Compound & Space group & Theory & Predicted band-gap energy [eV] \\
\hline
GaCo$_{4}$As$_{8}$Pd$_{3}$ & P$\bar{3}$m1 & ML-PBEsol & 0.00 \\
Ba3IrIn3 & C2/m & ML-r2SCAN & 0.00 \\
TiRhIrMg & Cm & ML-r2SCAN & 0.00 \\
Ta$_{5}$Mn$_{2}$Cr$_{3}$B$_{6}$Ir$_{4}$ & P4/mmm & ML-r2SCAN & 0.00 \\
PbGe$_{2}$Se$_{2}$S$_{2}$ & P321 & ML-r²SCAN+rVV10 & 1.21 \\
GdB3O6 & P21/c & ML-r2SCAN & 4.35 \\
La$_{3}$Cu$_{2}$Ga$_{9}$ & Immm & ML-r2SCAN & 0.00 \\
Zr$_{2}$TaGa$_{4}$ & C2/m & ML-r²SCAN+rVV10 & 0.00 \\